Estimates for ideal, clean interfaces

With ML-estimated r2SCAN+rVV10, we obtain for Fm-3m ThGe(100) on P4/mcc TaTe4(100) a work of separation of 0.96 J/m².